compound, symmetry, method, electron effective mass [electron masses]
CaHf(PO4)2, No. 147, ML-r²SCAN, 2.06
Pr6Ru2O6S7, No. 11, ML-r²SCAN, 4.7